| Crystal | Symmetry | Case | Functional | Ionisation energy [eV] |
|---|---|---|---|---|
| ordered Mg0.5Cd0.5Se0.5S0.5 | #156 | (11-20) face | ML-DFT (r2SCAN) | 6.2 |